Estimated by a model fitted to DFT

* trigonal Sc$_{2}$C (01$\bar{1}$1) on top of bcc Ra (100): ML-r²SCAN+rVV10 work of separation 0.8 J/m²